Estimated by a model fitted to DFT

Formula  Space group  System  Method  Result
monoclinic InGaZnO4  P2/m  gallium–indium divacancy, ordered mixed crystal  surrogate hybrid DFT (HSE06)  pairing energy for V_Ga^{0} + V_In^{-3} ⇌ (V_Ga-V_In)^{-3} (energy released on pairing) 0.59 eV
m-ZrO2  -  defect pair of Ge incorporated on the Zr sublattice and Te incorporated on the O sublattice  surrogate hybrid DFT (HSE06)  pairing energy for Ge_Zr^{-2} + Te_O^{0} ⇌ (Ge_Zr-Te_O)^{-2} (energy released on pairing) 0.94 eV
monoclinic HfO2  P2_1/c  defect pair of a Cr interstitial and a Li interstitial  surrogate hybrid DFT (HSE06)  pairing energy for Fermi level at the conduction band minimum (energy released on pairing) 0.28 eV
CdTe  -  defect pair of As incorporated on the Te sublattice and Se incorporated on the Te sublattice  ML-estimated hybrid DFT (HSE06)  pairing energy for As_Te^{-1} + Se_Te^{0} ⇌ (As_Te-Se_Te)^{-1} (energy released on pairing) 0.07 eV
alpha-Al2O3  R-3c  defect pair of Br incorporated on the O sublattice and F incorporated on the O sublattice  surrogate hybrid DFT (HSE06)  pairing energy for Br_O^{+2} + F_O^{+1} ⇌ (Br_O-F_O)^{+3} (energy released on pairing) -0.41 eV
α-quartz SiO2  P3221  C on O's site next to Cd on Si's site  ML-predicted hybrid DFT (HSE06)  pairing energy for C_O^{0} + Cd_Si^{-1} ⇌ (C_O-Cd_Si)^{-1} (energy released on pairing) 2.86 eV
4H-SiC  P6_3mc  defect pair of Sr incorporated on the Si sublattice and Ti incorporated on the Si sublattice  ML-predicted hybrid DFT (HSE06)  pairing energy for Sr_Si^{0} + Ti_Si^{0} ⇌ (Sr_Si-Ti_Si)^{0} (energy released on pairing) 0.36 eV
wurtzite GaN  P63mc  Nb on Ga's site next to interstitial Li  ML-hybrid DFT (HSE06)  pairing energy for neutral pair from neutral constituents (energy released on pairing) 0.27 eV
bixbyite In2O3  Ia-3  Mo on In's site next to Se on O's site  surrogate hybrid DFT (HSE06)  pairing energy for Mo_In^{+3} + Se_O^{+2} ⇌ (Mo_In-Se_O)^{+5} (energy released on pairing) -1.59 eV
tetragonal SrTiO3  -  defect pair of Ga incorporated on the Ti sublattice and Se incorporated on the O sublattice  surrogate hybrid DFT (HSE06)  pairing energy for Ga_Ti^{-1} + Se_O^{+2} ⇌ (Ga_Ti-Se_O)^{+1} (energy released on pairing) 0.51 eV
Si  -  defect pair of a Fe interstitial and a Na interstitial  ML-estimated hybrid DFT (HSE06)  pairing energy for Fermi level at the valence band maximum (energy released on pairing) -0.25 eV
β-Ga2O3  C2/m  defect pair of P incorporated on the O sublattice and a Ga-site vacancy  ML-hybrid DFT (HSE06)  pairing energy for neutral pair from neutral constituents (energy released on pairing) 5.71 eV
AlN  -  defect pair of In incorporated on the Al sublattice and Se incorporated on the N sublattice  ML-predicted hybrid DFT (HSE06)  pairing energy for In_Al^{0} + Se_N^{+3} ⇌ (In_Al-Se_N)^{+3} (energy released on pairing) 0.23 eV
monoclinic HfZrO4  Pc  defect pair of Sc incorporated on the Zr sublattice and an O-site vacancy, ordered mixed crystal  ML-predicted hybrid DFT (HSE06)  pairing energy for Sc_Zr^{-1} + V_O^{+1} ⇌ (Sc_Zr-V_O)^{0} (energy released on pairing) 0.43 eV
zinc-blende GaP  F-43m  F on P's site next to a vacancy of P  ML-predicted hybrid DFT (HSE06)  pairing energy for F_P^{0} + V_P^{+1} ⇌ (F_P-V_P)^{+1} (energy released on pairing) 1.26 eV
zircon-type HfSiO4  -  defect pair of B incorporated on the Hf sublattice and a Hf-on-Si antisite  estimated hybrid DFT (HSE06)  pairing energy for neutral pair from neutral constituents (energy released on pairing) 1.42 eV